Estimated by a model fitted to DFT

Carbon incorporated on the germanium sublattice paired with a germanium-site vacancy in zinc-blende Si₀.₅Ge₀.₅ (F-43m, no. 216) (ordered alloy phase) was studied in ML-predicted hybrid DFT (HSE06), where its binding energy (positive if they attract) (C_Ge(0) + v_Ge(-1) → C_Ge–v_Ge(-1)) equals 0.23 eV.

Fluorine incorporated on the antimony sublattice paired with a potassium interstitial in gallium antimonide was studied in ML-hybrid DFT (HSE06), where its binding energy (positive if they attract) (F_Sb(-2) + K_i(+1) → F_Sb–K_i(-1)) equals 1.15 eV.